Machine-learning estimates, not calculations

With ML-estimated HSE06 hybrid DFT, we obtain for interstitial Li next to interstitial Ni in rutile SnO2 (P42/mnm) a binding energy (positive if they attract) (between neutral defects) of 0.24 eV.

Calculations on Ca on Al's site next to interstitial O in α-Al2O3 (R-3c) with ML-estimated HSE06 hybrid DFT yield a binding energy (positive if they attract) (between neutral defects) of 1.56 eV.